Task: estimate the ML-r2SCAN+rVV10 with HSE06 band edges result for Fm-3m K2SnCl6(100) on P3221 SiO2(10-10).
Answer: conduction offset (film less substrate) -2.79 eV

Task: estimate the ML-r²SCAN result for Cu2LaY (Fm-3m).
Answer: interband ε2 (1.5 eV) 10.8

Q: What does ML-r2SCAN+SOC give for HfNa2OS2 (P2_1)?
A: The valence spin splitting is 0.32 meV.

Task: estimate the ML-HSE result for HfAg2Cs2S4 (C222).
Answer: predicted least direct gap 3.60 eV